A fitted model's guesses.

crystal  space group  case  theory  remark  ionization energy [eV]
beryllium hafnium fluoride Be2HfF8  I4_1/acd, No. 142  (110) surface plane, from the bulk band edges  ML-hybrid DFT (HSE06)  -  12.06
lithium zirconium oxide Li2Zr6O13  C2/m, No. 12  (110) surface plane, from the bulk band edges  ML-hybrid DFT (HSE06)  -  7.66
Mo3AcK2S13O2  Cmm2, No. 35  (001) surface plane, from the bulk band edges  ML-DFT (r2SCAN)  -  4.82
neptunium tantalum oxide NpTaO5  C2/c, No. 15  (130) surface plane, from the bulk band edges  ML-hybrid DFT (HSE06)  -  7.63
rubidium arsenide RbAs  P2_12_12_1, No. 19  (001) surface plane, from the bulk band edges  ML-DFT (r2SCAN)  -  1.74
YPS4  Ibca, No. 73  (101) surface plane, from the bulk band edges  ML-r²SCAN+rVV10  -  6.33
Na4GeO3  Cc, No. 9  (201) surface plane, from the bulk band edges  ML-hybrid DFT (HSE06)  -  3.26
ScLu4Gd3H8O8  P1, No. 1  (20-1) surface plane, from the bulk band edges  ML-hybrid DFT (HSE06)  -  6.15
Ba5CaSe6  C2/m  (010) surface, from the bulk band edges  ML-r²SCAN+rVV10  -  4.44
Ge3Sb12Se19S3  P2_1/m, No. 11  (10-1) surface plane, from the bulk band edges  ML-hybrid DFT (HSE06)  -  5.44
AuTa4GdSr7O21  P2_1/c, No. 14  (100) surface plane, from the bulk band edges  ML-DFT (r2SCAN)  -  5.51
Cu10Zn3Sc2Sb4S17  Fd-3m, No. 227  (211) surface plane, from the bulk band edges  ML-hybrid DFT (HSE06)  -  5.63
GaSbO4  I41/a  (112) surface, from the bulk band edges  ML-hybrid DFT (HSE06)  -  9.24
TbSbS4  I41/acd  (101) surface, from the bulk band edges  ML-DFT (r2SCAN)  4f levels left out  6.05
lithium magnesium oxide Li2MgO2  Immm, No. 71  (001) surface plane, from the bulk band edges  ML-DFT (r2SCAN)  -  4.16
Ga2CdSiN4  I-42m, No. 121  (110) surface plane, from the bulk band edges  ML-hybrid DFT (HSE06)  -  6.36